Neural-network predictions for real and hypothetical materials.

Calculations on amorphous As17Ga14Sb14Se55 with ML-r2SCAN+D3 (remark: a learned potential made the glass) yield a formation energy of -0.3 eV atom⁻¹.